| Formula | Space group | System | Functional | Result |
|---|---|---|---|---|
| LiBeAs | P63/mmc | at 300 kelvin | ML-DFT (r2SCAN) | lattice thermal conductivity without isotope scattering 11.6 W/mK |
| Al4AsP3 | I-42m | - | ML-r2SCAN+rVV10 | average lattice thermal conductivity κ_L at 300 K without isotope scattering (Boltzmann transport equation, r2SCAN) 53 W/mK |
| tavorite-type iron(III) sulfate fluoride | C2/c | at 300 kelvin | ML-r2SCAN+U | lattice thermal conductivity without isotope scattering 3.7 W/mK |
| NaZnO | I4/mmm | at 300 kelvin | ML-DFT (r2SCAN) | lattice thermal conductivity without isotope scattering 4.5 W/mK |
| Ba3Mg4Sn8PtSe24 | C2/m | at 300 kelvin | ML-DFT (r2SCAN) | lattice thermal conductivity without isotope scattering 0.79 W/mK |
| Na4CoGe2Se7 | C2 | at 300 K | ML-DFT (r2SCAN) | lattice thermal conductivity without isotope scattering 0.56 W/mK |
| Cu2ZnHfS4 | I-42m | at 300 kelvin | ML-DFT (r2SCAN) | lattice thermal conductivity without isotope scattering 3.9 W/mK |
| BaGe4O9 (barium tetragermanate) | Pmmn | at 300 kelvin | ML-DFT (r2SCAN) | lattice thermal conductivity without isotope scattering 3.4 W/mK |
| stannite copper cadmium germanium sulfide | - | - | ML-r2SCAN+rVV10 | average lattice thermal conductivity κ_L at 300 K without isotope scattering (Boltzmann transport equation, r2SCAN) 5.1 W/mK |
| TlSrGaF6 | P312 | at 300 kelvin | ML-DFT (r2SCAN) | lattice thermal conductivity without isotope scattering 0.79 W/mK |
| LaVO4 | P1 | at 300 K | ML-DFT (r2SCAN) | lattice thermal conductivity without isotope scattering 2.29 W/mK |
| CsKAu2O4 | Cmc21 | at 300 kelvin | ML-DFT (r2SCAN) | lattice thermal conductivity without isotope scattering 2.44 W/mK |